Estimated by a model fitted to DFT

{"compound": "A-type La2O3", "system": "Se-Fe pair (Se(O)–Fe(La))", "method": "estimated hybrid DFT (HSE06)", "binding energy Eb for neutral pair from neutral constituents (energy cost of separating the pair) [eV]": 1.11}
{"compound": "o-HfO2", "space_group": "Pca21", "system": "Nb-K pair (Nb(Hf)–K(Hf))", "method": "ML-hybrid DFT (HSE06)", "remark": "shallow levels aren't counted", "charge-state transition level (4-/5-) referenced to the VBM [eV]": 5.94}
{"compound": "4H-SiC", "space_group": "P63mc", "system": "Bi on C's site next to Ti on Si's site", "method": "surrogate hybrid DFT (HSE06)", "remark": "shallow levels aren't counted", "charge-state transition level (0/-) under the CBM [eV]": 0.48}
{"compound": "C", "space_group": "Fd-3m", "system": "interstitial K next to interstitial Na", "method": "ML-hybrid DFT (HSE06)", "binding energy Eb for neutral pair from neutral constituents (energy cost of separating the pair) [eV]": 0.62}
{"compound": "wurtzite GaN", "space_group": "P63mc", "system": "Zn-Mn pair (Zn(Ga)–Mn(Ga))", "method": "ML-hybrid DFT (HSE06)", "remark": "shallow levels aren't counted", "charge-state transition level (-/2-) referenced to the VBM [eV]": 2.28}
{"compound": "α-Al2O3", "space_group": "R-3c", "system": "vacancy-Be pair (V(O)–Be(Al))", "method": "estimated hybrid DFT (HSE06)", "binding energy Eb for (Be(Al)–V(O))⁰ from Be(Al)⁻ + V(O)⁺ (energy cost of separating the pair) [eV]": 1.09}
{"compound": "Cu2O", "space_group": "Pn-3m", "system": "La migration by the interstitial mechanism, cuprite, charge +3", "method": "ML-hybrid DFT (HSE06)", "migration barrier [eV]": 0.86}
{"compound": "zincblende BAs", "system": "Lu-C pair (Lu(B)–C(As))", "method": "ML-predicted hybrid DFT (HSE06)", "binding energy Eb for (C(As)–Lu(B))⁰ from C(As)⁻ + Lu(B)⁰ + h⁺ (energy cost of separating the pair) [eV]": 1.02}
{"compound": "diamond-cubic Ge", "space_group": "Fd-3m", "system": "Fe-Cu pair (Fe(i)–Cu(i))", "method": "ML-hybrid DFT (HSE06)", "binding energy Eb for (Cu(i)–Fe(i))⁺ from Cu(i)⁺ + Fe(i)⁰ (energy cost of separating the pair) [eV]": 0.25}
{"compound": "β-Ga2O3", "space_group": "C2/m", "system": "vacancy-Re pair (V(O)–Re(Ga))", "method": "surrogate hybrid DFT (HSE06)", "remark": "shallow levels aren't counted", "charge-state transition level (3+/2+) referenced to the VBM [eV]": 2.22}
{"compound": "ordered Hf0.5Zr0.5O2", "space_group": "Pc", "system": "H-C pair (H(i)–C(i)), compositionally ordered alloy", "method": "surrogate hybrid DFT (HSE06)", "binding energy Eb for neutral pair from neutral constituents (energy cost of separating the pair) [eV]": 2.33}
{"compound": "Si", "space_group": "Fd-3m", "system": "Sb migration by the interstitial mechanism, diamond-cubic, charge 0", "method": "ML-estimated hybrid DFT (HSE06)", "migration barrier [eV]": 0.8}
{"compound": "sinoite (Si2N2O)", "system": "Sb-Be pair (Sb(Si)–Be(Si))", "method": "surrogate hybrid DFT (HSE06)", "binding energy Eb for Fermi energy at mid-gap (energy cost of separating the pair) [eV]": 1.8}
{"compound": "anatase (TiO2)", "system": "Si-Al pair (Si(Ti)–Al(Ti))", "method": "ML-hybrid DFT (HSE06)", "binding energy Eb for (Al(Ti)–Si(Ti))⁻ from Al(Ti)⁻ + Si(Ti)⁰ (energy cost of separating the pair) [eV]": 0.19}
{"compound": "hafnon (HfSiO4)", "system": "Ni-Ge pair (Ni(i)–Ge(Hf))", "method": "surrogate hybrid DFT (HSE06)", "binding energy Eb for (Ge(Hf)–Ni(i))²⁺ from Ge(Hf)⁰ + Ni(i)²⁺ (energy cost of separating the pair) [eV]": 0.66}
{"compound": "monoclinic ZrO2", "system": "O-Ga pair (O(i)–Ga(Zr))", "method": "estimated hybrid DFT (HSE06)", "binding energy Eb for (Ga(Zr)–O(i))⁺ from Ga(Zr)⁻ + O(i)²⁺ (energy cost of separating the pair) [eV]": 1.36}
{"compound": "alpha-quartz GeO2", "system": "P-Li pair (P(Ge)–Li(Ge))", "method": "ML-hybrid DFT (HSE06)", "binding energy Eb for neutral pair from neutral constituents (energy cost of separating the pair) [eV]": 5.36}
{"compound": "rutile SnO2", "space_group": "P42/mnm", "system": "interstitial Zr diffusion, q=+3", "method": "ML-predicted DFT (r2SCAN)", "migration barrier [eV]": 1.21}
{"compound": "zircon (ZrSiO4)", "system": "N-In pair (N(O)–In(Si))", "method": "ML-predicted hybrid DFT (HSE06)", "binding energy Eb for (In(Si)–N(O))⁰ from In(Si)⁻ + N(O)⁺ (energy cost of separating the pair) [eV]": 0.96}
{"compound": "α-quartz SiO2", "system": "vacancy-Sr pair (V(O)–Sr(Si))", "method": "surrogate hybrid DFT (HSE06)", "remark": "shallow levels aren't counted", "charge-state transition level (2+/+) referenced to the VBM [eV]": 0.97}
{"compound": "wurtzite ZnO", "space_group": "P63mc", "system": "Cu-Cl pair (Cu(i)–Cl(O))", "method": "ML-estimated hybrid DFT (HSE06)", "binding energy Eb for (Cl(O)–Cu(i))³⁺ from Cl(O)⁺ + Cu(i)²⁺ (energy cost of separating the pair) [eV]": -1.02}